Estimates, from a fitted model

For each compound: ML-estimated fundamental band gap [eV]; ML-estimated Debye temperature [K]; ML-estimated enthalpy of formation ΔH_f [eV/atom]
RbBaI3 = 4.90 110 -1.93
ScAsSe3 = 1.11 220 -0.99
Ba2In1.97Ga0.03Se5 = 2.17 190 -1.43
Sr3SnBi2Se8 = 0.82 200 -1.14
Ce3AgS7Ge = 2.26 280 -1.72
Cu2ZnSn0.79Ge0.21S4 = 1.58 320 -0.59
KEuO4 = 2.38 280 -2.00
FeCo2HO5 = 1.53 550 -1.40
SrMg2As2 = 1.69 350 -1.08
KF0.75Cl0.25 = 9.02 300 -2.76
BeAs2 [No. 14] = 1.18 410 -0.26
Li4Cd2Si3O10 = 5.25 510 -2.57
TbY2IO4 = 4.58 310 -3.58
Zn0.85In0.15S = 3.18 320 -0.99
ZnCe(BO3)2 = 3.17 480 -2.82
As0.3P0.7 = 0.18 270 -0.03